Si0.55Y0.36Mg0.09O0.829N0.6 glass | ML-r²SCAN+rVV10 (remark: a learned potential made the glass) | energy of formation from the elements -2.49 eV per atom
In16Ge9Te65S10 glass | ML-r²SCAN+rVV10 (remark: a learned potential made the glass) | energy of formation from the elements -0.12 eV per atom
Hf0.65Y0.35O0.73N0.73 glass | ML-r²SCAN+rVV10 (remark: a learned potential made the glass) | energy of formation from the elements -2.74 eV per atom
64TeO2·31WO3·5GeO2 glass | ML-r²SCAN+rVV10 (remark: a learned potential made the glass) | energy of formation from the elements -1.54 eV per atom
53.6SiO2·23BaO·9.3Al2O3·14.2ZrO2 glass | ML-r²SCAN+rVV10 (remark: a learned potential made the glass) | energy of formation from the elements -3.21 eV per atom
70.1GeO2·19.5Al2O3·10.4P2O5 glass | ML-r²SCAN+rVV10 (remark: a learned potential made the glass) | energy of formation from the elements -2.23 eV per atom
78.8SiO2·14.5Y2O3·6.7P2O5 glass | ML-r²SCAN+rVV10 (remark: a learned potential made the glass) | energy of formation from the elements -3.11 eV per atom
Ge21As12P9Se58 glass | ML-r²SCAN+rVV10 (remark: a learned potential made the glass) | energy of formation from the elements -0.11 eV per atom